Formula; Symmetry; Functional; Result
Au8Sn3Co9Ca; P1; ML-r²SCAN; visible light transmission (VLT) through a 10 nm film 22.2 %
Zn7Se4; P-4m2; ML-r²SCAN; N(EF) including spin-orbit coupling 0.081 per eV per atom
PaRbKSe3; C2/c; ML-r2SCAN+rVV10; total magnetic moment per atom 0.003 μB per atom
BaNa2Cu2PtS4; P21212; ML-r2SCAN shifted to the HSE06 gap; energy at which direct absorption first reaches 10 per micrometre 1.88 eV